Surrogate-model predictions

β-Ga2O3, Ta occupying one Ga site and an extra H atom between lattice sites on neighbouring sites
functional: ML-estimated HSE06
complex binding energy for total charge +3: -0.69 eV

3C-SiC, one Be atom in an interstitial position with the Sn_Si substitutional defect as its nearest neighbour
functional: ML-estimated HSE06
complex binding energy, Sn_Si(0) + Be_i(0) → Sn_Si–Be_i(0): 0.14 eV

polar orthorhombic HfO2 (Pca21), Lu substituting for Hf paired with Si in place of one O atom
functional: ML-predicted HSE06
binding energy of the pair in charge state +5: 1.36 eV

wurtzite GaN, extra, interstitial Ga atom beside an As atom occupying a Ga site
functional: estimated HSE06
defect-pair binding energy for As_Ga(0) + Ga_i(+1) + e⁻ → As_Ga–Ga_i(0): 1.84 eV